Estimates, from a fitted model

# ML-estimated static permittivity; ML-estimated Young modulus [GPa]
TiErSbO6: 19 206
Si3Bi4S12: 28 45.4
SrSc4O7: 19 221
CsGd3Y10O20: 15 162
Bi0.38Y0.62VO4: 22 115
Li3Ta0.7Nb0.3B0.076O4.115: 16 150
LaSr4B3O10: 11 95
HfTa2MgO8: 22 223